According to ML-r2SCAN meta-GGA, Sc2Fe5Si4 in Fmmm, #69 has a density of states at the Fermi level of 0.347 per eV per atom. According to ML-r2SCAN meta-GGA, Y4Al13 in C2/m has a spectral width of the indefinite-permittivity range of 0.000 eV. At the ML-r²SCAN+rVV10 level, Hf3Sn2S8 in Pbam, #55 shows a cell volume per atom of 24.4 A^3/atom. According to ML-r2SCAN meta-GGA, Al2Ga4Ge9N12 in R-3m, #166 has a density of states at the Fermi level of 0.068 per eV per atom. At the ML-HSE06 hybrid DFT level, Sr3Gd2O6 in I4/mmm, #139 shows an electronic polarizability of 20.4 Å³ per formula unit. According to ML-r2SCAN meta-GGA, RbBaZrNO6 in P-1, #2 has an effective electron mass in the c direction of 1.97 m₀. According to ML-r2SCAN meta-GGA, Zr3IrGa5 in P-62m, #189 has a largest intraband plasma frequency of 3.37 eV. According to ML-r2SCAN meta-GGA, SmAsPS3 in P4/nmm, #129 has an E-modulus of 42.5 GPa.